ML-DFT-r2SCAN predicts that intermetallic Y₂Al₇Co₆Ru (Cmmm, no. 65) has a reflectance (650 nm) of 55 %.